These calculated values have been blurred a little, so none is exact

| compound | symmetry | case | functional | remark | result |
|---|---|---|---|---|---|
| wurtzite GaN | - | lithium atom occupying a gallium site beside a boron atom occupying a gallium site | approximate HSE06 | - | ε(-1/-2) above the valence band maximum 1.52 eV |
| HfO2 | Pca21 | C replacing an O atom next to a H interstitial | approximate HSE06 | - | ε(+1/-1) above the valence band maximum 3.08 eV |
| β-Ga2O3 | - | N on O's site next to a vacancy of Ga | approximate HSE06 | N_O–v_Ga(+1) can rearrange into a lower defect; N_O–v_Ga can rearrange into a lower defect | transition level above valence band (+1/-3) 2.92 eV |
| α-Al2O3 | - | zinc substituting for aluminum | approximate HSE06 | - | (+1/0) level measured from the valence band maximum 0.98 eV |
| hexagonal GeO2 | - | Si on Ge's site next to a vacancy of O | approximate HSE06 | Si_Ge–v_O(+2) may not be converged | +2/0 ionization level above the VBM 3.25 eV |
| beta-Si3N4 | P63/m | single Mg atom replacing Si directly beside C on the N sublattice | approximate HSE06 | C_N–Mg_Si can rearrange into a lower defect | ε(+2/+1) − E_V 0.01 eV |
| α-quartz SiO2 | - | P substituting for Si | approximate HSE06 | - | location of ε(+1/-1) above the valence band edge 5.91 eV |
| diamond | - | P_C substitutional defect next to a single S atom replacing C | approximate HSE06 | - | +1/-1 thermodynamic level (from VBM) 3.81 eV |
| 4H-SiC | - | Si vacancy beside Sc replacing a Si atom | approximate HSE06 | Sc_Si–v_Si(-3) can rearrange into a lower defect; Sc_Si–v_Si(-4) may not be converged; Sc_Si–v_Si can rearrange into a lower defect | ε(-3/-4) above the valence band maximum 2.72 eV |
| HfSiO4 | I41/amd | La in place of one Hf atom paired with N substituting for O | approximate HSE06 | - | thermodynamic charge transition level (0/-1) from the valence band 2.08 eV |
| wurtzite AlN | - | Al vacancy | approximate HSE06 | v_Al can rearrange into a lower defect | -2/-3 level relative to the VBM 2.45 eV |
| bixbyite Y2O3 | - | Ge occupying one Y site and Ca at a site normally held by Y side by side | approximate HSE06 | - | transition level for +2/+1 relative to the VBM 0.24 eV |
| zinc-blende GaP | - | Cd on Ga's site next to a vacancy of Ga | approximate HSE06 | Cd_Ga–v_Ga can rearrange into a lower defect | -2/-3 thermodynamic level (from VBM) 1.13 eV |
| diamond cubic Si | Fd-3m | V_Si-O_i complex | approximate HSE06 | - | +1/0 level, VBM-referenced 0.26 eV |
| zircon, ZrSiO4 | - | La on the Zr site beside La in place of one Zr atom | approximate HSE06 | - | +2/0 level, VBM-referenced 0.37 eV |
| hexagonal La2O3 | - | F_O-N_O complex | approximate HSE06 | F_O–N_O(+3) has rearranged away from the named sites; the host may rearrange around F_O–N_O(+3); F_O–N_O(+2) has rearranged away from the named sites; the host may rearrange around F_O–N_O(+2) | transition level for +3/+2 relative to the VBM 1.81 eV |